Estimated by a model fitted to DFT

hexagonal La₂O₃, complex formed by silicon replacing lanthanum and iron replacing lanthanum
functional: ML-HSE06
remark: shallow levels aren't counted
transition level above valence band (+1/0): 2.65 eV

ferroelectric orthorhombic HfO₂, complex formed by tungsten replacing hafnium and iodine replacing oxygen
functional: ML-predicted HSE06
remark: shallow levels aren't counted
transition level above valence band (+7/+5): 0.15 eV

α-quartz SiO2 (space group P3221), Cu on Si's site next to Ga on Si's site
functional: ML-estimated HSE06
remark: shallow levels aren't counted
transition level above valence band (+1/0): 0.24 eV

beta-Ga₂O₃, complex formed by chromium at an interstitial site and titanium replacing gallium
functional: ML-HSE06
remark: shallow levels aren't counted
transition level above valence band (+3/+2): 2.42 eV